{"compound": "amorphous Si67Ba33 oxynitride with 43% N", "method": "ML-r2SCAN+rVV10", "remark": "a learned potential made the glass", "elastic modulus (E) [GPa]": 80}